{"formula": "Ni₃Mg₂Ca", "sg": "C2/m", "xc": "ML-r2SCAN", "plasma frequency [eV]": 3.64}
{"formula": "amorphous 62.3ZrO₂–28.4WO₃–9.3Ta₂O₅ (mol%)", "xc": "ML-r2SCAN with HSE06's shift", "remark": "a learned potential made the glass; this method failed a lab check", "predicted Tauc gap [eV]": 4.25}